| formula | space group | method | effective mass of electrons [m_e] |
|---|---|---|---|
| AuSeCl | P-1 | ML-r2SCAN+rVV10 | 0.51 |
| Cu6Ge5O14(CO4) | P-1 | ML-r2SCAN+U | 13.7 |
| YOCl | Pmmn | ML-r2SCAN+rVV10 | 0.84 |
| In2S5 | C2/m | ML-r2SCAN+rVV10 | 0.31 |
| SiAs | R-3m | ML-r2SCAN+rVV10 | 0.32 |
| V3OF11 | P-1 | ML-r2SCAN+U | 17.3 |
| KAlF4 | P21/m | ML-r2SCAN | 0.57 |
| La3BeTiS7 | P63 | ML-r2SCAN | 3.4 |